Zn₁₅Ag₂Na₂(123̄2) surface (R3̄m, #166); ML-r2SCAN; surface formation energy 0.94 J m-2
sodium selenate (Na₂SeO₄) (Fddd, #70), (001) face; ML-r2SCAN+rVV10; surface formation energy 0.45 J m-2
Sc8C3Al (R-3m), (01-15) surface; ML-r2SCAN; surface formation energy 1.43 J m-2
ZnSnSbP (Cc), (010) surface; ML-r2SCAN; surface formation energy 0.63 J m-2
Cs7SrAl8O15N (P-1), (001) surface; ML-r2SCAN; surface formation energy 0.56 J m-2
Pu₂HgSe₃(101̄0) surface (P3m1, #156); ML-r2SCAN+rVV10; surface formation energy 0.67 J m-2
Ti₄NIn(001) surface (Cmmm, #65); ML-r2SCAN; surface formation energy 1.80 J m-2
Pt₈La₃Sb(0001) surface (R3m, #160); ML-r2SCAN; surface formation energy 1.08 J m-2